a-Zr0.55Ta0.26Ge0.19O2.13 by ML-r²SCAN+rVV10 (remark: a learned potential made the glass) -> formation energy -3.12 eV/atom
O5 Sr4 Y1 (No. 87) by ML-r2SCAN -> formation energy -2.99 eV per atom
PbZr0.25Sn0.75O3/BaSnO3 heterojunction, strained to PbSnO3 (001) by an ML model of a dielectric-dependent hybrid+SOC (remark: this method failed a lab check) -> electron barrier from the first layer into the second -1.45 eV
amorphous SiO2/HfO2 with a mixed-oxide dipole layer (50% Nb, 50% La, 10.9×10¹⁴ cations/cm²) by ML-r2SCAN (remark: a learned potential made the glass; this method failed a lab check; the HfO2 is largely crystalline) -> threshold shift -0.374 V
Y3AsO6 (Cmc21) by ML-r2SCAN -> predicted band gap 3.29 eV
Li4Y3BiO8 (P3m1) by ML-r²SCAN, quasi-harmonic to first order -> mean linear thermal expansion at 300 K by r2SCAN 9.0 10⁻⁶/K
YErGaS (Pm), neutral S vacancy, S-rich by ML-r2SCAN -> formation energy 5.16 eV
Sr2PdTeO6 (C2/m) by ML-PBE0 -> electronic permittivity 3.97
Cu3 Ga1 S2 Te2 (No. 31) by ML-r2SCAN -> predicted band gap 0.00 eV
amorphous Si85Zr15 oxide by ML-r²SCAN+rVV10 (remark: a learned potential made the glass) -> formation energy -3.05 eV/atom
Bi1 K1 Pa1 Tc1 (No. 216) by ML-HSE06 -> predicted band gap 0.20 eV
ordered NaBiTe0.8S1.2 (No. 1) by ML-r2SCAN -> electronic permittivity by r2SCAN 10.8
Br12 Cs4 Mg3 Rb2(111) surface (No. 38) by ML-r²SCAN+rVV10 -> surface energy 0.26 J/m²
β-(In0.125Ga0.875)2O3/β-(Al0.75In0.25)2O3 heterojunction, strained to β-Al0.75In0.5Ga0.75O3 (001) by an ML model of a dielectric-dependent hybrid+SOC (remark: this method failed a lab check) -> hole barrier from the first layer into the second 0.31 eV
a-Si0.88Al0.08Ta0.04Ox by ML-r2SCAN (remark: a learned potential made the glass) -> formation energy -2.93 eV/atom
MgTaMn2NbRh2 (P3m1) by ML-r2SCAN -> predicted band gap 0.00 eV
Fe3 Ge9 Ni1 Ta3 (No. 70) by ML-r²SCAN, quasi-harmonic to first order -> mean linear thermal expansion at 300 K by r2SCAN 10.8 10⁻⁶/K
Nb2 O23 Rb4 Si8 (No. 2) by ML-r2SCAN -> mean electron effective mass 22.7 electron masses
LiPO2F2 (P21), F vacancy by ML-DD-RSH-CAM (remark: further charges may be stable) -> transition level above valence band (+1/0) 6.51 eV
ordered Hf0.5Zr0.5InBiO5 (No. 2) by ML-HSE06 -> electronic permittivity 4.79
Cu1 F1 O3 Sb1 (No. 2) by ML-r2SCAN -> hole mass 11.9 m_e
Ga1 Ni1 Ti2 (No. 83) by ML-r2SCAN -> plasma frequency 2.58 eV
P6222 NbGe2(10-10) on C2/m As2Te3(001) by ML-r²SCAN+rVV10 with HSE06 band edges (remark: this method failed a lab check) -> electron barrier 0.21 eV
a-In0.66Si0.34O1.67 by ML-r2SCAN (remark: a learned potential made the glass) -> static dielectric constant 11.6